# Learned estimates of DFT results for possibly hypothetical materials (not simulated directly)

With ML-r²SCAN with hybrid band edges, we obtain for GaN with an a-Dy₀.₇Hf₀.₃O₁.₆₅ overlayer (remark: a learned potential made the glass; this method failed a lab check; 4f levels left out) a conduction-edge offset (Dy₀.₇Hf₀.₃O₁.₆₅ relative to GaN) of 1.53 eV.

Calculations on amorphous AlTaO4 on monolayer MoSe2 with ML-r²SCAN with hybrid band edges (remark: a learned potential made the glass; this method failed a lab check) yield a conduction-edge offset (AlTaO₄ relative to MoSe₂) of 1.14 eV.

Calculations on Ge with an a-BaO overlayer with ML-r²SCAN with hybrid band edges (remark: a learned potential made the glass; this method failed a lab check) yield a conduction-edge offset (BaO relative to Ge) of 1.59 eV.

Calculations on 4H-SiC with an a-SrO overlayer with ML-r²SCAN with hybrid band edges (remark: a learned potential made the glass; this method failed a lab check) yield a conduction-edge offset (SrO relative to 4H-SiC) of -0.78 eV.

Calculations on InAs with an a-P₀.₉Ba₀.₁O₂.₃₅ overlayer with ML-r²SCAN with hybrid band edges (remark: a learned potential made the glass; this method failed a lab check) yield a conduction-edge offset (P₀.₉Ba₀.₁O₂.₃₅ relative to InAs) of 5.11 eV.

Calculations on SiGe with an a-Hf₀.₈Si₀.₂O₂ overlayer with ML-r²SCAN with hybrid band edges (remark: a learned potential made the glass; this method failed a lab check) yield a conduction-edge offset (Hf₀.₈Si₀.₂O₂ relative to SiGe) of 2.24 eV.

With ML-r²SCAN with hybrid band edges, we obtain for GaN with an a-Lu₂Ge₂O₇ overlayer (remark: a learned potential made the glass; this method failed a lab check) a conduction-edge offset (Lu₂Ge₂O₇ relative to GaN) of 1.30 eV.

Calculations on InP with an a-Y₀.₈Mg₀.₂O₁.₄ overlayer with ML-r²SCAN with hybrid band edges, after melting in r²SCAN (remark: this method failed a lab check) yield a conduction-edge offset (Y₀.₈Mg₀.₂O₁.₄ relative to InP) of 2.36 eV.

With ML-r²SCAN with hybrid band edges, we obtain for SiGe₃ with an a-Y₀.₉Ti₀.₁O₁.₅₅ overlayer (remark: a learned potential made the glass; this method failed a lab check) a conduction-edge offset (Y₀.₉Ti₀.₁O₁.₅₅ relative to SiGe₃) of 2.19 eV.

Calculations on amorphous Nb0.7Dy0.3O2.2 on 4H-SiC with ML-r²SCAN with hybrid band edges (remark: a learned potential made the glass; this method failed a lab check; 4f levels left out) yield a conduction-edge offset (Nb₀.₇Dy₀.₃O₂.₂ relative to 4H-SiC) of -0.25 eV.

With ML-r²SCAN with hybrid band edges, we obtain for amorphous Ta0.9Sc0.1O2.4 on monolayer WSe2 (remark: a learned potential made the glass; this method failed a lab check) a conduction-edge offset (Ta₀.₉Sc₀.₁O₂.₄ relative to WSe₂) of 0.35 eV.

With ML-r²SCAN with hybrid band edges, we obtain for GaN with an a-Ge₀.₆Ho₀.₄O₁.₈ overlayer (remark: a learned potential made the glass; this method failed a lab check; 4f levels left out) a conduction-edge offset (Ge₀.₆Ho₀.₄O₁.₈ relative to GaN) of 1.27 eV.

Calculations on amorphous La0.8Y0.2O1.5 on Si3Ge with ML-r²SCAN with hybrid band edges (remark: a learned potential made the glass; this method failed a lab check) yield a conduction-edge offset (La₀.₈Y₀.₂O₁.₅ relative to Si₃Ge) of 2.00 eV.

Calculations on InP with an a-Si₀.₈Al₀.₂O₁.₆₃N₀.₁₈ overlayer with ML-r²SCAN with hybrid band edges (remark: a learned potential made the glass; this method failed a lab check) yield a conduction-edge offset (Si₀.₈Al₀.₂O₁.₆₃N₀.₁₈ relative to InP) of 4.22 eV.

With ML-r²SCAN with hybrid band edges, we obtain for 4H-SiC with an a-Y₀.₆Hf₀.₄O₁.₇ overlayer (remark: a learned potential made the glass; this method failed a lab check) a conduction-edge offset (Y₀.₆Hf₀.₄O₁.₇ relative to 4H-SiC) of 0.36 eV.

Calculations on GaN with an a-Lu₀.₅Zr₀.₅O₁.₅N₀.₁₇ overlayer with ML-r²SCAN with hybrid band edges (remark: a learned potential made the glass; this method failed a lab check) yield a conduction-edge offset (Lu₀.₅Zr₀.₅O₁.₅N₀.₁₇ relative to GaN) of 1.30 eV.

With ML-r²SCAN with hybrid band edges, we obtain for GaAs with an a-Si₀.₇Ti₀.₃O₂ overlayer (remark: a learned potential made the glass; this method failed a lab check) a conduction-edge offset (Si₀.₇Ti₀.₃O₂ relative to GaAs) of 1.94 eV.

Calculations on monolayer WS₂ with an a-Ti₀.₇Sc₀.₃O₁.₁₃N₀.₄₈ overlayer with ML-r²SCAN with hybrid band edges (remark: a learned potential made the glass; this method failed a lab check) yield a conduction-edge offset (Ti₀.₇Sc₀.₃O₁.₁₃N₀.₄₈ relative to WS₂) of 0.34 eV.

With ML-r²SCAN with hybrid band edges, we obtain for GaN with an a-Ge₀.₇Ca₀.₃O₁.₇ overlayer (remark: a learned potential made the glass; this method failed a lab check) a conduction-edge offset (Ge₀.₇Ca₀.₃O₁.₇ relative to GaN) of 1.19 eV.

With ML-r²SCAN with hybrid band edges, we obtain for 3C-SiC with an a-Hf₂Y₂O₇ overlayer (remark: a learned potential made the glass; this method failed a lab check) a conduction-edge offset (Hf₂Y₂O₇ relative to 3C-SiC) of 2.70 eV.

Calculations on SiGe with an a-Ti₀.₈Mg₀.₂O₁.₅₄N₀.₁₇ overlayer with ML-r²SCAN with hybrid band edges, after melting in r²SCAN (remark: this method failed a lab check) yield a conduction-edge offset (Ti₀.₈Mg₀.₂O₁.₅₄N₀.₁₇ relative to SiGe) of 0.53 eV.

With ML-r²SCAN with hybrid band edges, we obtain for GaAs with an a-Er₀.₆Ti₀.₄O₁.₇ overlayer (remark: a learned potential made the glass; this method failed a lab check; 4f levels left out) a conduction-edge offset (Er₀.₆Ti₀.₄O₁.₇ relative to GaAs) of 1.47 eV.

With ML-r²SCAN with hybrid band edges, we obtain for 4H-SiC with an a-Ga₀.₆Y₀.₄O₁.₅ overlayer (remark: a learned potential made the glass; this method failed a lab check) a conduction-edge offset (Ga₀.₆Y₀.₄O₁.₅ relative to 4H-SiC) of -0.41 eV.

With ML-r²SCAN with hybrid band edges, we obtain for amorphous Ti0.9Hf0.1O1.71N0.19 on AlGaAs2 (remark: a learned potential made the glass; this method failed a lab check) a conduction-edge offset (Ti₀.₉Hf₀.₁O₁.₇₁N₀.₁₉ relative to AlGaAs₂) of -0.20 eV.